{"formula": "rutile-type IrO2(100) on orthorhombic Ca3GeO(110)", "xc": "ML-r2SCAN+rVV10 with HSE06 band edges", "remark": "this method failed a lab check", "p-type barrier height [eV]": -0.3}
{"formula": "AlCd2NaSe4", "sg": "P6_3mc", "xc": "ML-r²SCAN", "ab-plane hole mass [m0]": 1.2}
{"formula": "Ba2Sb2O7", "sg": "P-1", "case": "point defect Tm_Ba", "xc": "ML-HSE06", "remark": "further charges may be stable; 4f levels left out", "(0/+1) donor level below the conduction band [eV]": 0.7}
{"formula": "SrLa6Mg5Si17Ir7", "sg": "P1", "xc": "ML-r²SCAN", "cohesive energy with SOC [eV/atom]": 5.1}
{"formula": "Mo2GdCsO8", "sg": "P2/c", "xc": "ML-r2SCAN+U", "predicted SOC-corrected band gap [eV]": 3.8}
{"formula": "LaPd2Al9", "sg": "C2/m", "xc": "ML-r²SCAN", "perceptual lightness L*": 85}
{"formula": "Sc12Ga3Co6Cu9Sn", "sg": "Cm", "xc": "ML-r²SCAN", "V/N [A^3/atom]": 16}
{"formula": "ordered BeTe0.5S0.5", "sg": "I-42d", "case": "point defect O_S", "xc": "ML-HSE06", "remark": "further charges may be stable", "(-1/0) acceptor level below the conduction band [eV]": 0.3}
{"formula": "TiMn2S4", "sg": "C2/m", "xc": "ML-r²SCAN", "N(EF) with SOC [per eV per atom]": 0.15}
{"formula": "YZr4Fe5", "sg": "P4/mmm", "xc": "ML-r²SCAN", "bare conduction-electron plasma energy Ep [eV]": 3.6}
{"formula": "Pt3YLi2", "sg": "P6/mmm", "xc": "ML-r²SCAN", "remark": "probably metallic, and in good metals electrons carry most of the heat", "minimum lattice contribution to the thermal conductivity [W m-1 K-1]": 0.72}
{"formula": "CuGe12Si16Ga3", "sg": "P1", "xc": "ML-r²SCAN", "Pugh's ductility index (B/G)": 1.4}